These calculated values have been blurred a little, so none is exact

According to approximate HSE06, the nearest-neighbour pair of one In atom in place of a host Si atom and one Si atom in an interstitial position in diamond cubic Si (remark: at or just beyond a band edge in HSE06) has a 0/-1 level, VBM-referenced of 0.68 eV.
At the approximate HSE06 level, the Al_Y substitutional defect directly beside a single Zr atom replacing Y in bixbyite Y2O3 shows a transition level above valence band (0/-1) of 5.32 eV.